The following values are all machine-learning estimates of the named functional's results, rather than calculations or measurements. Some random noise has been added.

Turning to an extra Sc atom between lattice sites in the interfacial region of amorphous Ti0.6Zn0.4O1.6/SiGe(001) (remark: an idealized interface; a learned potential made the glass), the estimated r2SCAN interfacial segregation energy (energy at the preferred interface site, taking the semiconductor interior as zero) amounts to -4.76 eV.
Entry for the Sb_Ge substitutional defect in the interfacial region of Pt (fcc)/Ge(110) (remark: an idealized interface): estimated r2SCAN interface segregation energy = about -0.8 eV.
Note on an extra vanadium atom between lattice sites placed at the Cd (hcp)-on-Si(110) interface (remark: an idealized interface): segregation energy (best interface site versus semiconductor bulk, negative values favour pile-up) with estimated r2SCAN is about -0.9 eV.
Note on an extra Zr atom between lattice sites at an interface site in the PdGe/Si(001) stack (remark: an idealized interface): dopant segregation energy (best interface site relative to the semiconductor interior, negative if the interface is preferred) with estimated r2SCAN is -2.1 eV.
The table lists the estimated r2SCAN segregation energy for amorphous HfO2 on Ge(001) with the Pt interstitial at the interface (remark: an idealized interface; a learned potential made the glass) as -0.7 eV.
Estimated r2SCAN predicts the segregation energy per atom (most stable interface position minus a position inside the semiconductor) for the Pd interstitial at the interface that Si(111) forms with Bi (arsenic type) (remark: an idealized interface) to be -1.24 eV.
For the solute segregation energy (energy with the dopant at its preferred interface site less that with it in the semiconductor) for Sb on a host lattice site at the interface that Ge(001) forms with ZrGe (remark: an idealized interface), the estimated r2SCAN value is -1.28 eV.
Applied to an extra B atom between lattice sites at an interface site in the Ru/Si(111) stack (remark: an idealized interface), estimated r2SCAN gives the interface segregation energy (referenced to the dopant inside the semiconductor, negative if the best interface site attracts it) as -2.6 eV.
We consider interstitial vanadium at the Si(111) face beneath a layer of ScNiSi (relaxed from COD 1523283) (remark: an idealized interface), for which the estimated r2SCAN interfacial dopant segregation energy is -1.18 eV.
